ML estimates (not first-principles results).

We ran ML-r²SCAN+rVV10 on Fm-3m Ir2P(111) on R-3m Bi2Se3(0001) (remark: this method failed a lab check) and found that its interface separation energy is 1.10 J/m².
When the La2O2S(0001)/cubic GeTe(110) interface is calculated with ML-r²SCAN+rVV10 (remark: this method failed a lab check), the interface separation energy is 0.49 J/m².
We ran ML-r²SCAN+rVV10 on Fd-3m HfMo2(100) on P63mc PbI2(0001) (remark: this method failed a lab check) and found that its interface separation energy is 1.38 J/m².
We ran ML-r²SCAN+rVV10 on the ZrS(001)/SiC(100) (F-43m) interface (remark: this method failed a lab check) and found that its interface separation energy is 2.82 J/m².
When the AlB2(10-12)/In2Si2O7(010) interface is calculated with ML-r²SCAN+rVV10 (remark: this method failed a lab check), the interface separation energy is 2.36 J/m².
When the Yb3Si5(10-10)/BaAl2Te4(100) interface is calculated with ML-r²SCAN+rVV10 (remark: this method failed a lab check), the interface separation energy is 0.63 J/m².
We ran ML-r²SCAN+rVV10 on the ZnSe(110)/Ca3Ti2O7(100) interface (remark: this method failed a lab check) and found that its interface separation energy is 0.83 J/m².
When the CoAl(110)/ZnO(0001)A interface is calculated with ML-r²SCAN+rVV10 (remark: this method failed a lab check), the interface separation energy is 2.44 J/m².
We ran ML-r²SCAN+rVV10 on Fm-3m Pt(100) on I-42d AgGaS2(101) (remark: this method failed a lab check) and found that its interface separation energy is 2.18 J/m².
We ran ML-r²SCAN+rVV10 on P63/mmc Mg(0001) on I-42m Cu2ZnSiTe4(001) (remark: this method failed a lab check) and found that its interface separation energy is 0.81 J/m².
We ran ML-r²SCAN+rVV10 on the K2MgH4(001)/Sc5Si3(10-10) interface (remark: this method failed a lab check) and found that its interface separation energy is 0.91 J/m².
When the CaGeN2(110)/hexagonal CdSe(10-10) interface is calculated with ML-r²SCAN+rVV10 (remark: this method failed a lab check), the interface separation energy is 0.84 J/m².
When the SiO2(001) (P41212)/V(100) interface, lattice match 4 is calculated with ML-r²SCAN+rVV10 (remark: this method failed a lab check), the interface separation energy is 2.93 J/m².
When the YMg(110)/hexagonal MoTe2(0001) interface is calculated with ML-r²SCAN+rVV10 (remark: this method failed a lab check), the interface separation energy is 0.97 J/m².
We ran ML-r²SCAN+rVV10 on the TiN(100)/MgBr2(0001) interface, lattice match 2 (remark: this method failed a lab check) and found that its interface separation energy is 0.31 J/m².
When the Ca4P2O(001)/V2O5(001) interface is calculated with ML-r²SCAN+rVV10 (remark: this method failed a lab check), the interface separation energy is 1.34 J/m².
We ran ML-r²SCAN+rVV10 on the WN(10-10)/TiO2(112) (I41/amd) interface (remark: this method failed a lab check) and found that its interface separation energy is 1.05 J/m².
We ran ML-r²SCAN+rVV10 on Im-3m Ta(110) on Pm-3m LiTl(100), fit 4 (remark: this method failed a lab check) and found that its interface separation energy is 2.41 J/m².
When the WSi2(001)/Nb3Sn(110) interface, lattice match 2 is calculated with ML-r²SCAN+rVV10 (remark: this method failed a lab check), the interface separation energy is 5.24 J/m².
We ran ML-r²SCAN+rVV10 on the Cu2CdSiTe4(110)/CaCrO4(100) interface (remark: this method failed a lab check) and found that its interface separation energy is 0.44 J/m².
When I41/amd HfSiO4(101) on Pmmn Cu3Sn(001) is calculated with ML-r²SCAN+rVV10 (remark: this method failed a lab check), the interface separation energy is 0.99 J/m².
When the MnIr(101)/TlF(001) interface, lattice match 3 is calculated with ML-r²SCAN+rVV10 (remark: this method failed a lab check), the interface separation energy is 1.10 J/m².
When Pm-3m Sc3InN(100) on P63mc GaN(10-10) is calculated with ML-r²SCAN+rVV10 (remark: this method failed a lab check), the interface separation energy is 2.75 J/m².
When the MgPd(100)/ZnV2O6(201) interface is calculated with ML-r²SCAN+rVV10 (remark: this method failed a lab check), the interface separation energy is 1.67 J/m².
We ran ML-r²SCAN+rVV10 on the Cu6Sn5(100)/NiSi(011) interface (remark: this method failed a lab check) and found that its interface separation energy is 2.31 J/m².
We ran ML-r²SCAN+rVV10 on the FePt(001)/GaSb(100) interface (remark: this method failed a lab check) and found that its interface separation energy is 2.80 J/m².
When the NaI(110)/Cu2S(100) interface is calculated with ML-r²SCAN+rVV10 (remark: this method failed a lab check), the interface separation energy is 0.44 J/m².
When the hexagonal La(0001)/Ba3TiS5(001) interface is calculated with ML-r²SCAN+rVV10 (remark: this method failed a lab check), the interface separation energy is 1.14 J/m².
When the ScB12(110)/Mg3NF3(100) interface is calculated with ML-r²SCAN+rVV10 (remark: this method failed a lab check), the interface separation energy is 1.60 J/m².
We ran ML-r²SCAN+rVV10 on Pm-3m KMgF3(100) on P63mc GaN(11-20) (remark: this method failed a lab check) and found that its interface separation energy is 1.42 J/m².
When the BaWO4(001)/ScSb(100) interface is calculated with ML-r²SCAN+rVV10 (remark: this method failed a lab check), the interface separation energy is 0.79 J/m².
We ran ML-r²SCAN+rVV10 on the HfSiO4(100)/tetragonal BaTiO3(110) interface (remark: this method failed a lab check) and found that its interface separation energy is 2.03 J/m².